Rough figures, taken from calculations and perturbed at random

Formula	Space group	Case	Functional	Remark	Result
wurtzite GaN	No. 186	B-on-Ga substitution paired with a Cd-on-Ga substitution (B_Ga–Cd_Ga)	approximate DFT-HSE06	-	acceptor ionization energy (0/−1) 1.26 eV
2H-MoS2	P63/mmc	F on S's site next to F on S's site	approximate DFT-HSE06	-	binding energy of the complex (F_S^{0} + F_S^{0} ⇌ (F_S–F_S)^{0}, positive if bound) 0.28 eV
3C-SiC	F-43m	C on Si's site next to O on C's site	approximate DFT-HSE06	-	binding energy of the complex (C_Si^{0} + O_C^{+2} ⇌ (C_Si–O_C)^{+2}, positive if bound) 1.02 eV
corundum (Al2O3)	-	C-on-O substitution paired with a Zr-on-Al substitution (C_O–Zr_Al)	approximate DFT-HSE06	C_O–Zr_Al(+7) has rearranged away from the named sites; C_O–Zr_Al(+7) may not be converged; the host may rearrange around C_O–Zr_Al(+7); C_O(+6) may not be converged	binding energy of the complex (p-type limit, EF = Ev, positive if bound) -2.57 eV
monoclinic HfO2	-	Si-on-Hf substitution paired with the O vacancy (Si_Hf–V_O)	approximate DFT-HSE06	some electrons of Si_Hf–v_O(-4) may be the host's own; some electrons of Si_Hf(-2) may be the host's own	binding energy of the complex (Si_Hf^{-2} + V_O^{-2} ⇌ (Si_Hf–V_O)^{-4}, positive if bound) 1.04 eV
2H-WSe2	P63/mmc	Ta on W's site next to a vacancy of W	approximate DFT-HSE06	at or just beyond a band edge in HSE06	donor level (+1/0) above Ev -0.62 eV
alpha-quartz SiO2	-	N-on-O substitution paired with the Na interstitial (N_O–Na_i)	approximate DFT-HSE06	the host may rearrange around N_O–Na_i(-2); some electrons of N_O–Na_i(-2) may be the host's own; the host may rearrange around Na_i(-1)	binding energy of the complex (n-type limit, EF = Ec, positive if bound) -0.31 eV
diamond (C)	-	substitutional Be paired with substitutional Be (Be_C–Be_C)	approximate DFT-HSE06	-	binding energy of the complex (Be_C^{0} + Be_C^{+1} ⇌ (Be_C–Be_C)^{+1}, positive if bound) 3.35 eV
baddeleyite (ZrO2)	-	Si-on-Zr substitution paired with a Ti-on-Zr substitution (Si_Zr–Ti_Zr)	approximate DFT-HSE06	-	binding energy of the complex (neutral pair from neutral constituents, positive if bound) 0.08 eV
diamond cubic Si	No. 227	substitutional Ge paired with substitutional Se (Ge_Si–Se_Si)	approximate DFT-HSE06	-	donor level (+1/0) above Ev 0.95 eV
monoclinic ordered Hf0.5Zr0.5O2	No. 7	C-on-O substitution paired with a La-on-Hf substitution (C_O–La_Hf), ordered alloy phase	approximate DFT-HSE06	-	binding energy of the complex (neutral pair from neutral constituents, positive if bound) 3.16 eV
diamond-cubic Ge	No. 227	F interstitial (F_i)	approximate DFT-HSE06	-	transition level (+1/−1) above Ev 0.28 eV